Estimates from a network trained on simulations for real and hypothetical materials:

[ML-r²SCAN] AgCu deposited on a-ZrO2 (remark: a learned potential made the glass): unrelaxed Wad = 0.70 J m⁻²
[ML-r²SCAN] crystalline AgAlN2 deposited on a-HfSiO4, with 7 interfacial O atoms per nm² (remark: a learned potential made the glass): unrelaxed Wad = 2.24 J m⁻²
[ML-r²SCAN] Ba3Ir on amorphous HfO2 (remark: a learned potential made the glass): unrelaxed Wad = 2.22 J m⁻²
[ML-r²SCAN] Cd3Os on amorphous SiO2 (remark: a learned potential made the glass): unrelaxed Wad = 0.17 J m⁻²
[ML-r²SCAN] Pb3Zr deposited on a-SiO2 (remark: a learned potential made the glass): unrelaxed Wad = 0.05 J m⁻²
[ML-r²SCAN] Au3Mg deposited on a-Al2O3 (remark: a learned potential made the glass): unrelaxed Wad = 1.32 J m⁻²
[ML-r²SCAN] MnNb deposited on a-SiO2 (remark: a learned potential made the glass): unrelaxed Wad = 1.95 J m⁻²
[ML-r²SCAN] crystalline Nb3SbC4 deposited on a-HfO2 (remark: a learned potential made the glass): unrelaxed Wad = 0.98 J m⁻²
[ML-r²SCAN] Si3Al deposited on a-Al2O3 (remark: a learned potential made the glass): unrelaxed Wad = 1.93 J m⁻²
[ML-r²SCAN] crystalline Ta3V on amorphous ZrO2 (remark: a learned potential made the glass): unrelaxed Wad = 3.79 J m⁻²
[ML-r²SCAN] crystalline Ta3Ru on amorphous HfO2 (remark: a learned potential made the glass): unrelaxed Wad = 3.35 J m⁻²
[ML-r²SCAN] crystalline TaWN2 deposited on a-HfO2 (remark: a learned potential made the glass): unrelaxed Wad = 1.36 J m⁻²
[ML-r²SCAN] IrRh deposited on a-SiO2 (remark: a learned potential made the glass): unrelaxed Wad = 0.56 J m⁻²
[ML-r²SCAN] largely disordered Ca3Ba deposited on a-Al2O3 (remark: a learned potential made the glass): unrelaxed Wad = 3.01 J m⁻²
[ML-r²SCAN] Ta3Ti on amorphous ZrO2 with 2 O/nm² between them (remark: a learned potential made the glass): unrelaxed Wad = 3.92 J m⁻²
[ML-r²SCAN] Ti3Ir deposited on a-Al2O3 (remark: a learned potential made the glass): unrelaxed Wad = 3.50 J m⁻²
[ML-r²SCAN] crystalline AlIr deposited on a-Al2O3 (remark: a learned potential made the glass): unrelaxed Wad = 2.40 J m⁻²
[ML-r²SCAN] Ti3Ru on amorphous HfO2 (remark: a learned potential made the glass): unrelaxed Wad = 3.76 J m⁻²
[ML-r²SCAN] CuMo deposited on a-SiO2 (remark: a learned potential made the glass): unrelaxed Wad = 0.72 J m⁻²
[ML-r²SCAN] crystalline MgSr deposited on a-HfSiO4, with 7 interfacial O atoms per nm² (remark: a learned potential made the glass): unrelaxed Wad = 2.47 J m⁻²
[ML-r²SCAN] Co3Cr deposited on a-ZrO2 (remark: a learned potential made the glass): unrelaxed Wad = 2.33 J m⁻²
[ML-r²SCAN] VZn deposited on a-SiO2 (remark: a learned potential made the glass): unrelaxed Wad = 0.42 J m⁻²
[ML-r²SCAN] crystalline NbZrN2 deposited on a-ZrO2, with 2 interfacial O atoms per nm² (remark: a learned potential made the glass): unrelaxed Wad = 4.35 J m⁻²
[ML-r²SCAN] Ni3Zr on amorphous HfO2 with 2 O/nm² between them (remark: a learned potential made the glass): unrelaxed Wad = 3.42 J m⁻²